ordered Mg$_{0.75}$Zn$_{0.25}$O (Pm$\bar{3}$m, #221), Zn-site Fe; ML-r²SCAN with HSE06 band edges (remark: further charges may be stable); (0/+) defect level above the top of the valence band 2.67 eV
CaPdIrO6 (P312); ML-r2SCAN; E$_f$ -1.26 eV per atom
H-terminated diamond (111) contacted by V$_3$Sn; ML-r²SCAN with HSE06 band edges (remark: this method failed a lab check); electron Schottky barrier 4.85 eV
a-Ta$_{24.9}$Y$_3$Al$_{2.1}$O$_{70}$; ML-r²SCAN+rVV10 (remark: a learned potential made the glass); formation energy per atom (E$_{form}$) -3.12 eV per atom
Zn$_3$Ni$_4$ (I4/mmm, #139); ML-r2SCAN; K$_0$ 172 GPa
BL BiTe$_3$; ML-r²SCAN+rVV10 (remark: this method failed a lab check); work of separation 0.373 J/m²
monolayer α-In2Se3 (octahedral In down) on Ti(0001); ML-r²SCAN+rVV10 with HSE06 band edges (remark: this method failed a lab check); electron Schottky barrier 0.45 eV
PdGe (palladium monogermanide) (Pnma, #62); ML-r2SCAN; α$_V$/3 at 300 K 12.7 ppm/°C
Bi$_2$B$_8$O$_{15}$ (bismuth octaborate) (P$\bar{1}$, #2); ML-r2SCAN; ε(0) 7.0
HfO$_2$ (010) [Pbca] deposited on tetragonal CdZnTe$_2$ (100) [zincblende (110)]; ML-r²SCAN+rVV10 (remark: this method failed a lab check); work of separation 0.68 J/m²
GaInPtMn (F$\bar{4}$3m, #216); ML-r2SCAN; K$_0$ 119 GPa
TaRhSr$_4$O$_8$ (Cmmm, #65), O-site Co; ML-DD-RSH-CAM (remark: further charges may be stable); (-/0) defect level above the top of the valence band 2.82 eV
Ag (111) on MoO$_3$ (100); ML-r²SCAN+rVV10 (remark: this method failed a lab check); work of separation 0.71 J/m²
ErAgSe$_2$O$_8$ (R$\bar{3}$, #148); ML-HSE06 (remark: 4f levels left out); predicted bandgap 4.52 eV
Ru$_4$LaB$_4$ (P2/c, #13); ML-r2SCAN; E$_f$ -0.48 eV per atom
Cu2GeS3 (Cmc21), (100) surface, from the bulk band edges; ML-HSE06; ionization potential (IP) 5.51 eV